Machine-learning estimates, not calculations

{"compound": "Fm-3m Rh(111) on F-43m ZnSe(111)B", "method": "estimated r2SCAN+rVV10", "remark": "this method failed a lab check: work of separation", "work of separation [J/m²]": 2}
{"compound": "silver gallium sulfide (101)/scandium fluoride (110) interface", "method": "estimated r2SCAN+rVV10", "work of separation [J/m²]": 0.7}
{"compound": "barium orthovanadate (01-12)/copper indium diselenide (110) interface", "method": "estimated r2SCAN+rVV10", "work of separation [J/m²]": 0.8}
{"compound": "zirconium monosilicide (001)/pentatungsten trisilicide (100) interface", "method": "estimated r2SCAN+rVV10", "work of separation [J/m²]": 2.4}
{"compound": "I4/mcm Mo5Si3(100) on P6/mmm ThNi2(0001)", "method": "estimated r2SCAN+rVV10", "work of separation [J/m²]": 4.5}
{"compound": "trinickel silicide (100)/CaAg(111) interface", "method": "estimated r2SCAN+rVV10", "work of separation [J/m²]": 2.8}
{"compound": "hexagonal niobium nitride (10-10)/VRh3(111) interface", "method": "estimated r2SCAN+rVV10", "work of separation [J/m²]": 2.9}
{"compound": "Fm-3m Ca(110) on F-43m BAs(110)", "method": "estimated r2SCAN+rVV10", "remark": "this method failed a lab check: work of separation", "work of separation [J/m²]": 1.8}
{"compound": "Pnma IrSi(101) on I4/mmm Sr2ZnN2(110)", "method": "estimated r2SCAN+rVV10", "remark": "this method failed a lab check: work of separation", "work of separation [J/m²]": 1.7}
{"compound": "zirconium disulfide (0001)/barium bismuthate (001) interface", "method": "estimated r2SCAN+rVV10", "work of separation [J/m²]": 0.4}
{"compound": "scandium(0001)/B-terminated niobium diboride (0001) (aluminium diboride structure) interface", "method": "estimated r2SCAN+rVV10", "remark": "this method has passed no lab check, and failed one on pairs that react", "work of separation [J/m²]": 6.6}
{"compound": "PtSn(10-10)/YbPd(110) interface", "method": "estimated r2SCAN+rVV10", "work of separation [J/m²]": 2.1}
{"compound": "Pd2B(101)/nickel carbide (11-23) interface", "method": "estimated r2SCAN+rVV10", "work of separation [J/m²]": 3.7}
{"compound": "P21/c Pd7Se2(001) on Pm-3m Fe4N(100)", "method": "estimated r2SCAN+rVV10", "work of separation [J/m²]": 3.7}
{"compound": "palladium monotelluride (0001)/silicon(111) interface", "method": "estimated r2SCAN+rVV10", "remark": "this method failed a lab check: work of separation", "work of separation [J/m²]": 2.4}
{"compound": "actinium dihydride (111)/Zr3O(0001) interface", "method": "estimated r2SCAN+rVV10", "work of separation [J/m²]": 1.9}